Surrogate-model predictions

| formula | method | remark | ideal work of separation [J m⁻²] |
|---|---|---|---|
| P6/mmm ScB2(10-11) on P63mc GaN(10-10) | ML-predicted r2SCAN+rVV10 | this method failed a lab check: work of separation | 2.22 |
| Ca(111)–SiO$_2$(110) (rutile type) interface | ML-predicted r2SCAN+rVV10 | this method failed a lab check: a work of adhesion's change between two substrates | 1.64 |
| La$_2$BiO$_2$(103)/CsN$_3$(112) interface | ML-predicted r2SCAN+rVV10 | this method failed a lab check: work of separation | 0.75 |
| P63/mmc Ta4AlC3(0001) on Pmn21 Te2SO7(110) | ML-predicted r2SCAN+rVV10 | this method failed a lab check: work of separation | 2.69 |
| AgInTe$_2$(110)/BP(110) interface | ML-predicted r2SCAN+rVV10 | - | 0.83 |
| NbRu(110)/cubic TaN(100) interface | ML-predicted r2SCAN+rVV10 | - | 3.54 |
| Cr(100)/CoSi(100) interface | ML-predicted r2SCAN+rVV10 | - | 3.3 |
| Ac(111)/BeO(10$\bar{1}$0) interface | ML-predicted r2SCAN+rVV10 | this method failed a lab check: work of separation | 0.87 |
| Pd$_{13}$Te$_3$(111)/CaAg(010) interface | ML-predicted r2SCAN+rVV10 | - | 2.9 |
| LaZn(111)/AuZn(110) interface | ML-predicted r2SCAN+rVV10 | - | 2.48 |
| YB$_6$(110)/cubic HfO$_2$(110) interface | ML-predicted r2SCAN+rVV10 | this method failed a lab check: work of separation | 1.56 |
| Y$_2$BiO$_2$(103)/ZnSe(110) interface | ML-predicted r2SCAN+rVV10 | this method failed a lab check: work of separation | 0.64 |